We used a machine-learned model to estimate what the named method would give for every value below; these are not calculations or measurements. Some random noise has been added.

In ML-HSE, the pairing energy (positive if bound) for neutral defects associated with the complex formed by cadmium on a lattice site and fluorine on a lattice site in elemental silicon-I is 2.24 eV.
Within ML-HSE, the E_bind (positive if bound) for neutral pair from neutral constituents for a Mn–Co defect pair (Mnᵢ–Coᵢ) in ceria (cerium dioxide) comes to 1.1 eV.
Our ML-HSE estimate of the binding energy (positive if they attract) (between neutral defects) for the V_Be–Bi_Be complex in wurtzite beryllium oxide (P63mc) is 7.77 eV.
Next is the Cl interstitial sitting between the lanthanum monogermanide film and the silicon(110) surface (remark: an idealized interface), where ML-r²SCAN puts the bulk-to-interface transfer energy (dopant energy at the best interface site minus that in the semiconductor) at -2.59 eV.
This section concerns the Pd interstitial at the boundary between SiGe(100) and a film of nickel monosilicide (remark: an idealized interface), whose best-site segregation energy (interface minus semiconductor interior) in ML-r²SCAN is about -1.7 eV.
What does ML-r²SCAN give for the dopant segregation energy (positive if the dopant prefers the semiconductor interior to every interface site) of the ytterbium/SiGe(110) interface with Bi on the Si sublattice (remark: an idealized interface)? about -2.2 eV.
The ML-HSE defect-pair binding energy (all species neutral, positive for attraction) for an empty Mo lattice site and the Ga_Te substitutional defect on neighbouring sites in 1L molybdenum ditelluride is about 1.51 eV.
Evaluating the energy of segregation (dopant at the optimal interface site minus dopant in the semiconductor) for the Cu_i defect at the buried interface of Ge0.3Si0.7O2-covered silicon(100) (remark: an idealized interface; a learned potential made the glass) with ML-r²SCAN gives -0.45 eV.
Note on a vacancy–sodium defect pair (VZr–NaZr) in monoclinic zirconia (P2_1/c): pairing energy for neutral pair from neutral constituents (energy released on pairing) with ML-HSE is about 1.2 eV.
The ML-HSE data give the interstitial detachment energy (cost of moving the added interstitial far from the cluster, all species neutral) for a single C2V defect in diamond-cubic Ge (Fd-3m) with an interstitial Zr atom attached as about 5.4 eV.
System: a complex of an interstitial Cu atom and an interstitial Zn atom in zincblende SiGe (F-43m, no. 216, modeled as an ordered alloy); functional: ML-HSE; pair binding energy (neutral pair from neutral constituents, positive = bound): 0.73 eV.
